Neural-network predictions

[ML-r2SCAN+rVV10 with HSE06 band edges] TiO2(100) [P42/mnm]/XeF2(110) heterojunction: barrier height for holes going from TiO2 to XeF2 = 0.20 eV
[ML-r2SCAN+rVV10 with HSE06 band edges] P21/m HfSe3(10-1) on P-3m1 MgAl2C2(0001): barrier height for holes going from HfSe3 to MgAl2C2 = 0.13 eV
[ML-r2SCAN with HSE06 band edges] wurtzite-derived Mg2N3P, Si dopant on a N site (Si_N) (remark: further charges may be stable): (0/-) acceptor level above the valence band = 2.45 eV
[ML-r2SCAN+rVV10] SeSiTa [P4/nmm]: estimated energy gap = 0.00 eV
[ML-r²SCAN] O12Sr4Ti3Zn [Im-3m], neutral O vacancy (V_O), O-rich: formation energy = -0.38 eV
[ML-r2SCAN+rVV10 with HSE06 band edges] Fm-3m BaF2(110) on Fm-3m SrCl2(111): barrier height for holes going from BaF2 to SrCl2 = -1.71 eV
[ML-r²SCAN] CaO6Ti2Zn [Amm2]: optical dielectric constant calculated with r2SCAN = 4.61
[ML-r2SCAN+rVV10] BaO3Sr2 [Fdd2]: enthalpy of formation = -2.91 eV per atom
[ML-DD-RSH-CAM] wurtz-stannite Cu2S4SiZn, N dopant on a S site (N_S) (remark: further charges may be stable): (0/-) acceptor level above the valence band = 1.43 eV
[ML-r²SCAN] Ca2CuRh [P21/m]: estimated energy gap = 0.00 eV
[ML-r²SCAN] amorphous Ca71Hf26Al3 oxide (remark: a learned potential made the glass): dielectric constant κ (static) = 14.7
[ML-r²SCAN] SnSr on amorphous HfSiO4 (remark: a learned potential made the glass): rigid work of separation = 1.71 J/m²
[ML-r2SCAN+rVV10] Mg3BN3(10-10) with a rhombohedral Al2O3(0001) overlayer, lattice match 2 (remark: this method failed a lab check): interface separation energy = 1.97 J/m²
[ML-r²SCAN] Ca3Hf12FeCu2 [P4mm]: bulk elastic modulus = 72 GPa
[ML-r²SCAN] AlAuEr(101) surface [Pnma]: work function = 3.33 eV
[ML-r2SCAN+rVV10] Y3ZrSb4 [Cmmm]: estimated energy gap = 0.00 eV